Estimates from a network trained on simulations

| compound | space group | method | universal elastic anisotropy index |
|---|---|---|---|
| lithium metaphosphate (LiPO3) | P-1 | ML-r²SCAN | 1.9 |
| Zr22Sb12P9H6Pd18 | P1 | ML-r²SCAN | 0.19 |
| Ca3Cu3Te12MoSe5 | P2_1 | ML-r2SCAN+rVV10 | 1.4 |
| Tm2Cd3SeS5 | I212121 | ML-r2SCAN+rVV10 | 0.8 |